Estimates from a network trained on simulations for possibly hypothetical materials (not calculations).

ML-DFT (r2SCAN) run on Na3Ag(NO3)4 in P6_1 finished: hole eff. mass = 25 m0
ML-r2SCAN+rVV10 run on C12H16BrFN2Pd in P-1 finished: hole eff. mass = 13 m0
ML-DFT (r2SCAN) run on B4TeO8 in R-3m finished: hole eff. mass = 1.9 m0
ML-DFT (r2SCAN) run on CsRbGa2O4 in Pbca finished: hole eff. mass = 11 m0